Machine-learning estimates, not calculations

TbZn (100) deposited on trigonal La2O3 (0001) by estimated r²SCAN+rVV10 (remark: this method failed a lab check: work of separation) → work of separation 1.43 J/m²